Values estimated by a neural network for materials that may not exist:

InMo6Cl13 (indium molybdenum chloride) in P-1, No. 2
functional: ML-r2SCAN+U
bulk elastic modulus: 13.0 GPa

Mn2V4GaGe3Rh6 in I-4, No. 82
functional: ML-r²SCAN
bulk elastic modulus: 179 GPa

CaGa2SiN4 in P21, No. 4
functional: ML-r2SCAN+rVV10
bulk elastic modulus: 171 GPa

WCa2 in P63/mmc
functional: ML-r²SCAN
bulk elastic modulus: 33.8 GPa

intermetallic Hf4Cu2In5 in P2/m, No. 10
functional: ML-GGA-PBEsol
bulk elastic modulus: 106 GPa

intermetallic Sc5FeGa3 in P63/mcm, No. 193
functional: ML-r²SCAN
bulk elastic modulus: 78 GPa

W26S53 (tungsten sulfide) in Pm, No. 6
functional: ML-GGA-PBEsol
bulk elastic modulus: 51.4 GPa

RhBi2 in C2/m
functional: ML-r2SCAN+rVV10
bulk elastic modulus: 59 GPa